Estimates, from a fitted model

Columns: ML-estimated bulk modulus [GPa]; ML-estimated Debye temperature [K]; ML-estimated heat conductivity [W/mK]; ML-estimated formation enthalpy [eV/atom]
SiCu (#221) | 115, 380, 65, 0.05
Mg2K3H12N3F10 | 28.3, 390, 1.53, -1.89
NdMnAsO0.97F0.03 | 74, 290, 4.69, -2.06
RhS (#221) | 169, 390, 15.7, -0.44
FeSr2H6 | 53, 430, 3.04, -0.55
Zr3Si | 115, 310, 6.6, -0.63
OsC2 | 379, 610, 73, 0.23
Li3GeS2 | 35.8, 370, 2.54, -1.08
Al2Rh | 149, 470, 43.8, -0.82
Ba2Br5K (#15) | 20.9, 160, 0.73, -2.46
Zn2GeS4 (R-3) | 53, 310, 3.29, -0.80
SiNiSn | 120, 320, 46.0, -0.27
Ga2Ba2Cs3F13 | 33.8, 230, 1.07, -3.40
TaMnBa4O8 | 106, 330, 1.69, -3.06
IrNi14Al3La3 | 141, 370, 19.3, -0.43
Sr6O | 15.9, 150, 7.7, -0.77
SiAs2O5 | 21.9, 320, 3.17, -2.00
Yb0.75Ce0.25 (#225) | 17.3, 120, 1.40, -0.06
Cr2Ca3Si3Ge2S14 | 48.3, 330, 1.05, -1.14
ZrSiS0.95Se0.05 | 137, 530, 24.1, -1.36
Bi0.01GaSb0.99 | 56, 270, 20.8, -0.21
CeCoSn5 | 76, 240, 16.0, -0.41
Gd3C4 | 112, 370, 4.33, -0.39
Fe5Se7 (#164) | 31.5, 210, 3.14, -0.34
Co2Os2S7 | 110, 350, 6.8, -0.50
SrCoIn5 | 60, 220, 32.1, -0.27
Al4Eu2S9 | 49.1, 300, 2.01, -1.69
VAlBaF10 | 33.4, 310, 1.41, -3.49
HoNaSe2 | 42.0, 250, 2.72, -1.92
BeTa | 181, 410, 43.4, -0.14
ReF4 | 29.3, 250, 2.73, -2.12
Cd2O4Si0.99Ge0.01 | 123, 380, 3.58, -2.16